Surrogate-model predictions for possibly hypothetical materials

Calculations on tetragonal SrB<sub>2</sub>MgO<sub>5</sub> (space group I4/mcm) with ML-r²SCAN yield a formation energy of -2.85 eV/atom.
With ML-HSE, we obtain for rhombohedral ScIn<sub>3</sub>C<sub>2</sub>S<sub>8</sub> (space group R3m) a predicted band gap of 1.69 eV.
Calculations on Pd(001) on AlN(11−20) (wurtzite structure) with ML-r2SCAN+rVV10 with HSE06 band edges yield an n-type barrier height of 3.46 eV.
Calculations on SiO<sub>2</sub>/HfO<sub>2</sub> (amorphous, oxide dipole layer with W/Ta = 75/25) with ML-r²SCAN (remark: a learned potential made the glass; this method failed a lab check; the HfO2 is largely crystalline) yield a threshold-voltage change (ΔV<sub>TH</sub>) of -0.216 V.
Calculations on amorphous Zn<sub>0.52</sub>Sn<sub>0.39</sub>Al<sub>0.09</sub>O<sub>1.43</sub> with ML-r2SCAN+rVV10 (remark: a learned potential made the glass) yield a density of 5.94 g/cm³.
With ML-r2SCAN with HSE06 band edges, we obtain for the point defect N<sub>S</sub> in orthorhombic Mg<sub>2</sub>ZnSeS<sub>2</sub> (space group Cmc2<sub>1</sub>) (in the growth environment that most promotes this defect) (remark: further charges may be stable) a formation energy for E<sub>F</sub> in the middle of the band gap of 1.58 eV.
Calculations on trigonal LiY<sub>8</sub>Cu<sub>3</sub>P<sub>4</sub>O<sub>8</sub> (space group P-3m1) with ML-r²SCAN yield a total (electronic + ionic) dielectric constant of 22.8.
With ML-r2SCAN+rVV10, we obtain for amorphous Ti58Al25Si17 oxide (remark: a learned potential made the glass) a density of 3.41 g/cm³.
Calculations on amorphous Al58As42 oxynitride with 35% N with ML-HSE (remark: a learned potential made the glass) yield a predicted E<sub>g</sub> including tail states of 3.64 eV.
Calculations on hexagonal Mg<sub>3</sub>(VO<sub>4</sub>)<sub>2</sub> (space group P6<sub>2</sub>) with ML-r2SCAN+U yield an electron effective mass of 16.1 mₑ.
With ML-HSE, we obtain for a (110)-oriented tetragonal ordered Mg<sub>0.5</sub>Zn<sub>0.5</sub>Se surface (space group I-42d) (from the bulk band edges) an ionization potential (IP) of 6.59 eV.
With ML-r2SCAN with HSE06 band edges, we obtain for O vacancy in RbK2GdV2O8 (space group P-3m1) (in the growth that favours it most) (remark: further charges may be stable) a formation energy for E<sub>F</sub> in the middle of the band gap of -0.14 eV.
With ML-r²SCAN, we obtain for a (10-10)-oriented hexagonal Sc-Sn compound Sc<sub>3</sub>Sn surface (space group P6<sub>3</sub>/mmc) a workfunction of 3.75 eV.
Calculations on a (001)-oriented orthorhombic germanium ditelluride surface (space group Fdd2) with ML-r2SCAN+rVV10 yield a surface energy σ of 0.25 J m-2.
With ML-r2SCAN+rVV10, we obtain for SrMgB (space group P4/nmm) a formation energy of -0.07 eV/atom.
Calculations on a Ba<sub>0.5</sub>Sr<sub>0.5</sub>Zr<sub>0.5</sub>Ti<sub>0.5</sub>O<sub>3</sub>/LaGa<sub>0.5</sub>Sc<sub>0.5</sub>O<sub>3</sub> heterostructure, coherently strained to (001)-oriented CaHfO<sub>3</sub> with an ML model of a dielectric-dependent hybrid + spin-orbit coupling (remark: this method failed a lab check) yield a conduction-band edge of LaGa<sub>0.5</sub>Sc<sub>0.5</sub>O<sub>3</sub> above that of Ba<sub>0.5</sub>Sr<sub>0.5</sub>Zr<sub>0.5</sub>Ti<sub>0.5</sub>O<sub>3</sub> of 2.36 eV.
Calculations on rhombohedral ordered AlSe<sub>0.5</sub>S<sub>0.5</sub> (space group R-3m) with ML-r²SCAN yield a predicted band gap of 1.11 eV.
Calculations on amorphous Ge22Sb8Se70 with ML-r²SCAN (remark: a learned potential made the glass) yield an ε(0) of 9.9.
With ML-r²SCAN, we obtain for Y4CTe (space group C2/c) an unscreened plasma frequency of 1.66 eV.
Calculations on amorphous Al32B32P25Si11 oxide with ML-r2SCAN with HSE06's shift (remark: a learned potential made the glass; this method failed a lab check) yield a predicted Tauc optical gap of 7.38 eV.
Calculations on a (100)-oriented cubic Mn-Ir-Zn compound MnIrZn<sub>2</sub> surface (space group Fm-3m) with ML-BEEF-vdW, on RPBE's structures yield an OH adsorption energy (BEEF-vdW) of -0.67 eV.
Calculations on Cu vacancy diffusion in orthorhombic Cu<sub>2</sub>HgSiTe<sub>4</sub> (space group Pmn2<sub>1</sub>) (ion charge: 1, path: the easiest) with ML-HSE06 on a learned potential's paths yield an activation barrier for hopping of 0.81 eV.
With an ML model of a dielectric-dependent hybrid + spin-orbit coupling, we obtain for a Ba<sub>0.5</sub>Sr<sub>0.5</sub>HfO<sub>3</sub>/SrHf<sub>0.75</sub>Ti<sub>0.25</sub>O<sub>3</sub> heterostructure, coherently strained to (001)-oriented Na<sub>0.5</sub>Ag<sub>0.5</sub>SbO<sub>3</sub> (remark: this method failed a lab check) a conduction-band edge of SrHf<sub>0.75</sub>Ti<sub>0.25</sub>O<sub>3</sub> above that of Ba<sub>0.5</sub>Sr<sub>0.5</sub>HfO<sub>3</sub> of -0.83 eV.
Calculations on rhombohedral Pt-V-Au compound Pt<sub>2</sub>V<sub>3</sub>Au (space group R-3m) with ML-r²SCAN yield a formation energy of -0.41 eV/atom.